Rough figures, taken from calculations and perturbed at random.

With exchange and correlation described by approximate HSE06, the metastable transition level below conduction band (-1/-2) for the yttrium-strontium pair (Y_Zr–Sr_Zr) in m-zirconium dioxide (remark: the host may rearrange around Sr_Zr–Y_Zr(-1)) is about 3.25 eV.
At the approximate dielectric-dependent hybrid with spin–orbit coupling level, the electron barrier from the first layer into the second for a β-(AlxGa1−x)2O3 (x = 0.125)/β-AlInxGa1−xO3 (x = 0.5) heterostructure grown on β-Al0.25Ga1.75O3(010) is about -0.2 eV.
For reference, the approximate PBE0 binding energy (positive if they attract) (Ti_Ga(0) + Zn_Ga(-1) → Ti_Ga–Zn_Ga(-1)) for Ti on Ga's site next to Zn on Ga's site in beta-Ga2O3 (C2/m) is about 0.0 eV.
Density functional theory with approximate r2SCAN+rVV10 puts the work of separation for a tetragonal ZnGa2S4(100)/cubic ZnS(100) junction at about 1.0 J/m².
Modelling vacancy-mediated lanthanum diffusion on the zirconium sublattice in zirconium dioxide (P4_2/nmc, no. 137, tetragonal, q=-5) (remark: r2SCAN's barrier changed by -3.96 eV from the smaller supercell to the larger, so it may not be converged in the cell's size; With this defect the whole of the smaller supercell can distort from the tetragonal structure, and fall in r2SCAN by 1.0 eV; The lowest form's or the saddle's largest moves, in the smaller cell and then in HSE06, add up to over 0.8 Å, so HSE06's value is less sure) with approximate r2SCAN, one finds that the top of the highest hop in which the guest moves is 3.13 eV.
With the approximate r2SCAN functional, the unrelaxed work of separation for the interface between crystalline Nb3Al and Al2O3 (remark: a learned potential made the glass) works out to about 2.8 J/m².
With the approximate dielectric-dependent hybrid with spin–orbit coupling functional, the hole barrier from the first layer into the second for β-Al0.25Ga1.75O3/β-Al0.75In0.25GaO3 on β-Al0.25Ga1.75O3(010) (remark: this method failed a lab check: barrier for holes) works out to -0.07 eV.
Approximate r2SCAN puts the solute-vacancy binding energy (positive if they attract) for vacancy-mediated niobium diffusion on the iridium sublattice in iridium (Fm-3m, no. 225, fcc) at about -0.14 eV.
For Be on Ga's site next to O on N's site in wurtzite GaN (P63mc), the lowest energy found relative to the nearest pair (charge 0, 3.23 Å apart) at the approximate r2SCAN level of theory is about 0.68 eV.
We consider vacancy-mediated tungsten diffusion on the copper sublattice in copper (Fm-3m, no. 225, fcc), for which the approximate r2SCAN solute-vacancy binding energy (positive if they attract) is about 0.09 eV.
In the approximate r2SCAN description of the interface between largely disordered IrSr and HfO2 (remark: a learned potential made the glass), the unrelaxed work of separation is about 3.36 J/m².
The approximate HSE06 number for the segregation energy (from the interior of Si) of substitutional Be on Ge or Si sites at the Si0.5Ge0.5/Si(001) interface (impurity sheet density 1.69×10¹⁴ cm⁻²) (remark: the alloy is an ordered stand-in) is -0.51 eV.
The approximate HSE06 value of the transition level below conduction band (-1/-2) for W on Hf's site next to interstitial H in monoclinic HfO2 (P21/c) (remark: some electrons of W_Hf–H_i(-2) may be the host's own) is 0.71 eV.
Approximate HSE06 (VASP, unrelaxed) segregation energy from the bulk for P_Si at the a-Co0.50Si0.50/Si contact (plane 4, site 3, 4 Si neighbours, sample 2): -0.58 eV.
Turning to sample 9 of the Si/amorphous Ti0.50Si0.50 junction with Si replaced by Al at site 5 of the film (neighbour shell of 7 Ti and 1 Si), the approximate r2SCAN (VASP, relaxed) shift of the electron barrier amounts to 0.12 eV.
